Machine-learning estimates, not calculations

Si (Fd-3m), Ga_Si with a neighbouring V_Si, q = +1, diamond-cubic; ML-r2SCAN; kinetic barrier to long-range diffusion: 1.4 eV
low quartz (SiO2), N_i defect paired with an extra Cr atom between lattice sites at nearest-neighbour distance; estimated HSE06; binding energy for Cr_i(+2) + N_i(+1) → Cr_i–N_i(+3): -1.57 eV
HfZrO4 (Pc), complex of C on the Hf site and P in place of one O atom, an ordered alloy; estimated HSE06; charge-conserving binding energy for C_Hf(0) + P_O(+3) → C_Hf–P_O(+3): 3.79 eV
h-BN (P63/mmc), O on N's site next to interstitial F; surrogate HSE06; pair binding energy for a Fermi level at the valence band's top: -0.03 eV